## BaHPo [R3m, #160]
ML-r²SCAN+rVV10 results
electron mass (along c): 0.67 m_e

## KMoNiO5 [C2/c, #15]
ML-r²SCAN+U results
electron mass (along c): 1.90 m_e

## CsSnSbTe3 [P2_1/m, #11]
ML-r²SCAN+rVV10 results
electron mass (along c): 1.10 m_e

## Sr4In2ReTe4S5 [P6_3/m, #176]
ML-r²SCAN+rVV10 results
electron mass (along c): 1.54 m_e

## Bi3AlO6 [Cmc2_1, #36]
ML-DFT-r2SCAN results
electron mass (along c): 1.09 m_e

## Tl4AsPO5 [Ccce]
ML-DFT-r2SCAN results
electron mass (along c): 0.47 m_e

## SrPtH4 [P-6m2, #187]
ML-DFT-r2SCAN results
electron mass (along c): 0.34 m_e

## Sr2Be3Si12B6 [P-1]
ML-DFT-r2SCAN results
electron mass (along c): 0.56 m_e

## Nb9O21(VO4) [I-4, #82]
ML-DFT-r2SCAN results
electron mass (along c): 1.19 m_e

## CaSc2O4 [I41/amd]
ML-r²SCAN+U results
electron mass (along c): 1.31 m_e

## K6NiF8 [R-3, #148]
ML-r²SCAN+U results
electron mass (along c): 6.9 m_e

## KBi2AuS4 [Cmcm, #63]
ML-DFT-r2SCAN results
electron mass (along c): 0.84 m_e